Approximate values from a learned model for known or invented materials (not simulated directly)

With ML-r²SCAN+rVV10 with HSE06 band edges, we obtain for interstitial hydrogen (Hᵢ) in In₂Se₃ (Cc, monoclinic) (in the growth limit that most favours this defect) (remark: further charges may be stable) a formation energy with Fermi level in mid gap of 0.9 eV. With ML-r²SCAN with HSE06 band edges, we obtain for a samarium-for-calcium substitution (Sm_Ca) in CaAgSb (Pnma, orthorhombic) (in the growth limit that most favours this defect) (remark: further charges may be stable) a formation energy with Fermi level in mid gap of 0.8 eV. Calculations on the bismuth self-interstitial (Biᵢ) in YBi₃Se₆ (P2₁/m, monoclinic) (in the growth limit that most favours this defect) with ML-r²SCAN with HSE06 band edges (remark: further charges may be stable) yield a formation energy with Fermi level in mid gap of 1.1 eV. Calculations on interstitial Cl in AlS (R3m) with an ML model of the study of a defect (r²SCAN+rVV10, against HSE06's band edges) (remark: further charges may be stable) yield a defect's formation energy in mid-gap, under the growth that favours it of 1.4 eV. Calculations on interstitial helium (Heᵢ) in Li₂Se₂ (P1̄, triclinic) with an ML model of the study of a defect (r²SCAN, against HSE06's band edges) (remark: further charges may be stable) yield a defect's formation energy in mid-gap, under the growth that favours it of 1.1 eV. With an ML model of the study of a defect (r²SCAN, against HSE06's band edges), we obtain for interstitial indium (Inᵢ) in Mg₂Si (Fm3̄m, cubic) (remark: further charges may be stable) a defect's formation energy in mid-gap, under the growth that favours it of 2.2 eV. Calculations on a cobalt-for-niobium substitution (Co_Nb) in Cu₁₅TaNb₄S₂₀ (R3m, rhombohedral) with an ML model of the study of a defect (r²SCAN, against HSE06's band edges) (remark: further charges may be stable) yield a defect's formation energy in mid-gap, under the growth that favours it of 1.1 eV. Calculations on a bromine-for-oxygen substitution (Br_O) in Hf₆ZrPbO₁₆ (Pm3̄m, cubic) (in the growth limit that most favours this defect) with ML-r²SCAN with HSE06 band edges (remark: further charges may be stable) yield a formation energy with Fermi level in mid gap of 3.2 eV. Calculations on a phosphorus-for-selenium substitution (P_Se) in Zn₂Be₂TeSe₃ (Pc, monoclinic) with an ML model of the study of a defect (r²SCAN, against HSE06's band edges, with one trapped carrier's self-interaction removed) (remark: further charges may be stable) yield a defect's formation energy in mid-gap, under the growth that favours it of 0.0 eV. With ML-r²SCAN with HSE06 band edges, we obtain for H on Br's site in C8H20Br2CoO6 (P-1) (in the growth that favours it most) (remark: further charges may be stable) a formation energy with Fermi level in mid gap of 1.5 eV. Calculations on a lithium-for-magnesium substitution (Li_Mg) in MgSiN₂ (Pna2₁, orthorhombic) (in the growth limit that most favours this defect) with ML-r²SCAN with HSE06 band edges (remark: further charges may be stable) yield a formation energy with Fermi level in mid gap of 0.3 eV. With ML-r²SCAN+rVV10 with HSE06 band edges, we obtain for a silicon-for-phosphorus substitution (Si_P) in Y₂Mg₃AlIn₃P₈ (P4̄3m, cubic) (in the growth limit that most favours this defect) (remark: further charges may be stable) a formation energy with Fermi level in mid gap of 1.7 eV. With ML-r²SCAN with HSE06 band edges, we obtain for O vacancy in ZnMoO3 (Pc) (in the growth that favours it most) (remark: further charges may be stable) a formation energy with Fermi level in mid gap of 1.8 eV. With ML-r²SCAN with HSE06 band edges, we obtain for a vacant cadmium site (Va_Cd) in Cd₂Si₂AsSb₃ (C2, monoclinic) (in the growth limit that most favours this defect) (remark: further charges may be stable) a formation energy with Fermi level in mid gap of 1.1 eV. With ML-r²SCAN+rVV10 with HSE06 band edges, we obtain for S on As's site in AgAl3As2S2 (P-1) (in the growth that favours it most) (remark: further charges may be stable) a formation energy with Fermi level in mid gap of 0.8 eV. Calculations on Ag on La's site in LaSiBO5 (P31) (in the growth that favours it most) with ML-r²SCAN with HSE06 band edges (remark: further charges may be stable) yield a formation energy with Fermi level in mid gap of 0.3 eV.